# Surrogate-model predictions for possibly hypothetical materials

Within ML-DFT-r2SCAN, NiPd6Zn2 (Fmmm) is found to have a ΔEf of -0.29 eV per atom. V3Cr3Te8 (Cmcm) was studied in ML-DFT-r2SCAN, where its ΔEf equals -0.49 eV per atom. Within ML-DFT-r2SCAN, NaCr₃S₅ (No. 12) is found to have a ΔEf of -1.14 eV per atom. Within ML-DFT-r2SCAN, Ba₂₄Sc₈Al₄Zn₃Pt (No. 6) is found to have a ΔEf of -0.09 eV per atom. Within ML-r2SCAN+U, RhTiCl₇ (No. 48) is found to have a ΔEf of -1.31 eV per atom. Within ML-r2SCAN+rVV10, C14H18O3 (P1) is found to have a ΔEf of -0.21 eV per atom. Within ML-r2SCAN+rVV10, KAuIn₂S₄ (No. 164) is found to have a ΔEf of -0.81 eV per atom. Within ML-r2SCAN+rVV10, K₆Li₃AsPb₆Se₁₃ (No. 11) is found to have a ΔEf of -0.94 eV per atom. Within ML-DFT-r2SCAN, Zr₂₀Tl₃Sn₃B₆C₆ (No. 8) is found to have a ΔEf of -0.74 eV per atom. RbLiY2O4 (Cmcm) was studied in ML-DFT-r2SCAN, where its ΔEf equals -3.08 eV per atom. Within ML-DFT-r2SCAN, disilicon dinitride oxide (Si₂ON₂) (No. 58) is found to have a ΔEf of -1.83 eV per atom. Within ML-DFT-r2SCAN, Ba₂Au₅Ga (No. 107) is found to have a ΔEf of -0.61 eV per atom.